Approximate values from a learned model.

Q: What does ML-r2SCAN+rVV10 give for BaPb2O3 (space group Immm, orthorhombic)?
A: The density of states effective mass for electrons is 0.84 m0.

Task: estimate the ML-r2SCAN+rVV10 result for Ag2Be9S10 (space group P-4m2, tetragonal) (T/K = 300).
Answer: four-phonon percentage of the total scattering rate of heat-carrying phonons 14.1

Q: What does ML-HSE06 give for NaLiHoTcN4 (space group P-1, triclinic) (remark: 4f levels left out)?
A: The estimated smallest direct band-gap energy Eg,dir is 2.73 eV.

Q: What does ML-r2SCAN give for PtIrCuGa (space group F-43m)?
A: The reflectance dip wavelength is 552 nm.